- MgCdBaSb2 (space group No. 166), (10-17) slab: ML-r2SCAN+rVV10 ionization potential 3.81 eV
- CsSr2TaO5 (space group No. 71), (010) slab: ML-r2SCAN ionization potential 3.24 eV
- Ca4SnBi4 (space group No. 7), (010) slab: ML-r2SCAN ionization potential 3.81 eV
- Ba2CrHfO6 (space group No. 139), (001) slab: ML-r2SCAN+U ionization potential 3.73 eV
- iron(III) iodide (space group No. 176), (0001) slab: ML-r2SCAN+rVV10 ionization potential 6.09 eV
- K2LiBe2F7 (space group P-421m), (101) surface: ML-r2SCAN ionization potential 7.78 eV
- Rb2Y2PaS6 (space group No. 12), (001) slab: ML-r2SCAN+rVV10 ionization potential 1.21 eV
- K3RbCu4Au8S8 (space group No. 2), (10-1) slab: ML-r2SCAN+rVV10 ionization potential 4.19 eV
- copper gallium oxide (space group No. 194), (10-10) slab: ML-r2SCAN+U ionization potential 5.21 eV
- SrAl2(PO4)2F2 (space group P212121), (100) surface: ML-r2SCAN ionization potential 7.38 eV
- Sr3SbP (space group No. 194), (10-10) slab: ML-r2SCAN ionization potential 3.41 eV
- In2Si2O7 (space group C2/m), (100) surface: ML-r2SCAN ionization potential 7.74 eV